Machine-learning estimates, not calculations

crystal & space group & case & functional & result \\
\hline
ZrN & Fm-3m & Zn hopping via vacancies, rock-salt, on Zr's site, paired with a vacancy of Zr & estimated r2SCAN & migration barrier 3.4 eV \\
rock-salt TiN & - & N-site Ba with an adjacent N vacancy & ML-estimated r2SCAN & migration enthalpy 3.92 eV \\
SnO2 & P42/mnm & Ge atom at an interstitial site, q = +4, rutile & ML-estimated r2SCAN & migration barrier 0.71 eV \\
MgO & Fm-3m & Se(i) [+2], rock-salt & surrogate r2SCAN & migration barrier 1.34 eV \\